{"compound": "monoclinic Tm2OS2", "space_group": "P21/c, No. 14", "method": "ML-DFT (r2SCAN)", "Debye temperature [K]": 324}
{"compound": "orthorhombic AgCa3Al6", "space_group": "Cmc21, No. 36", "method": "ML-DFT (r2SCAN)", "absorption of a small sphere in water (400 to 700 nm) [μm²/μm³]": 14.0}
{"compound": "orthorhombic PdSc5", "space_group": "Pmmm, No. 47", "method": "ML-DFT (r2SCAN)", "remark": "probably metallic, and in good metals electrons carry most of the heat", "minimum lattice thermal conductivity [W/(m K)]": 0.774}
{"compound": "triclinic AgFeCr4Se4S4", "space_group": "P-1, No. 2", "system": "calculated at 300 K", "method": "ML-DFT (r2SCAN)", "tunnelling percent of conductivity": 11.0}
{"compound": "orthorhombic Y8Mg7Sc2Zn7", "space_group": "Cmmm, No. 65", "method": "ML-DFT (r2SCAN)", "remark": "probably metallic, and in good metals electrons carry most of the heat", "minimum lattice thermal conductivity [W/(m K)]": 0.687}
{"compound": "Ba2CoSi7", "space_group": "P-4m2", "method": "ML-DFT (r2SCAN)", "interband ε2 (1.5 eV)": 22.6}
{"compound": "Sc3Sn9Bi4As8", "space_group": "P-6m2", "method": "ML-DFT (r2SCAN)", "mean sound speed [km/s]": 2.00}
{"compound": "orthorhombic Ba2Li2Zn3P4PdRh", "space_group": "Amm2, No. 38", "method": "ML-DFT (r2SCAN)", "resistivity times mean free path along worst axis [×10⁻¹⁶ Ω m²]": 122}